* SeS in P1: ML-r2SCAN+rVV10 vibrational free energy (600 K) -174 meV/atom
* Tl2SnAs2N6 in #147: ML-HSE06 estimated least direct gap with spin-orbit coupling 2.41 eV
* Zr6Zn3Fe2Os2Pt in #115: ML-r²SCAN interband ε2 (1 eV) 39.5
* Cs4Ag2SbN in #38: ML-r2SCAN+rVV10 hole mass (along c) 2.74 m_e
* Cu2CdSnS4 in I-42m: ML-r²SCAN highest phonon frequency 351 cm-1
* Ra4Nb2O9 in P63/m: ML-r²SCAN widest phonon gap 90 cm-1
* La10NbGa9Sn2Pt6 in P-43m: ML-r²SCAN permittivity at 633 nm (ε1) -0.4
* Ga2SeS2 in #71, substitutional Pm impurity at the Ga site (PmGa), optimal growth conditions for forming the defect: ML-r2SCAN with HSE06 band edges (remark: further charges may be stable) formation energy with Fermi level at valence band top (charge 0) 1.50 eV
* ZrTi2Ni4As4 in #121: ML-r²SCAN elastic constant (C12) 92 GPa
* NbVSi in P-62m: ML-r²SCAN Poisson ratio 0.261
* Ca3Ag2Ga4 in C2/m: ML-r²SCAN reflectance (450 nm) 55.5 %
* Ni2AuOsO6 in #146: ML-r2SCAN+U largest atomic moment 1.62 μB